| Compound | Functional | Remark | Result |
|---|---|---|---|
| junction between PbTi<sub>0.75</sub>Zr<sub>0.25</sub>O<sub>3</sub> and YLuO<sub>3</sub> on a (001) SrHf<sub>0.75</sub>Sn<sub>0.25</sub>O<sub>3</sub> substrate | an ML model of a dielectric-dependent hybrid+SOC | this method failed a lab check | VBM of PbZr<sub>0.25</sub>Ti<sub>0.75</sub>O<sub>3</sub> relative to YLuO<sub>3</sub> 0.54 eV |
| I4/mmm SrGa4(112) on Pbam PbZrO3(100) | ML-r²SCAN+rVV10 with HSE06 band edges | this method failed a lab check | n-type Schottky barrier 1.55 eV |